According to ML-DFT (r2SCAN), tetragonal LaRu2Al3 (No. 123) has a least unscreened plasma energy over polarisations of 2.94 eV.
At the ML-DFT (r2SCAN) level, cubic FeBe4Ge (No. 216) shows a daylight through a 10 nm film of 18.9 %.
According to ML-r²SCAN+rVV10, orthorhombic Y4GaS2 (No. 63) has a reflectance (633 nm) of 43.0 %.
At the ML-r²SCAN+rVV10 level, cubic V3Si(100) grown on orthorhombic perovskite BaTiO3(100) shows a shortest distance across of 1.90 Å.
According to ML-DFT (r2SCAN), orthorhombic Co3PbSe5 (No. 65) has a density of 7.17 g/cm³.
At the ML-r²SCAN+rVV10 and r²SCAN level, orthorhombic BaMg4S5 (No. 71) shows a hole polaron binding of 108 meV.
According to ML-DFT (r2SCAN), monoclinic MnSc5 (No. 11) has a bulk over shear modulus of 1.66.
According to ML-r²SCAN+U, orthorhombic AsNO4 (No. 63) has an electron mass (along c) of 3.0 m_e.
According to ML-r²SCAN+rVV10, tetragonal Rb2NaAsCl6 (No. 87) has an electron mass (along c) of 0.73 m_e.
According to ML-r²SCAN+rVV10 shifted to the HSE06 gap, orthorhombic KTaVAgF12 (No. 43) has an efficiency of an ideal solar cell 0.5 μm thick by direct absorption of 8.9 %.
At the ML-DFT (r2SCAN) level, tetragonal TiTa2N3 (No. 123) shows a cohesive energy with spin-orbit coupling of 7.03 eV/atom.
According to ML-DFT (r2SCAN), orthorhombic TiAl2Sb (No. 51) has a volume of 19.0 Å³/atom.
According to ML-r²SCAN+U, triclinic V3As2AuO12 (No. 1) has a Young's modulus of 60 GPa.
At the ML-DFT (r2SCAN) level, Sn6SiRu5 (Cmmm) shows a Debye temperature of 350 K.
At the ML-DFT (r2SCAN) level, tetragonal SrNi2AuO (No. 123) shows an elastic constant (C12) of 87 GPa.
According to ML-DFT (r2SCAN), rhombohedral Zn2Ni3P (No. 166) has an absorption of a small sphere in water (400 to 700 nm) of 18.2 μm²/μm³.